Formula & Space group & Functional & Result \\
\hline
(100) monoclinic V$_4$Nb$_4$Sr$_5$K$_3$O$_{24}$ surface & C2, #5 & ML-r²SCAN & surface energy γ 1.04 J m⁻² \\
orthorhombic Hf$_3$Sc$_2$N$_4$ & Immm, #71 & ML-r²SCAN & shear modulus 139 GPa \\